Estimates from a network trained on simulations for known or invented materials

- rhombohedral Cd$_2$FeNbO$_6$ [R3, #146], (10$\bar{1}$7) facet, from the bulk band edges: ML-HSE06 VBM depth below vacuum 7.5 eV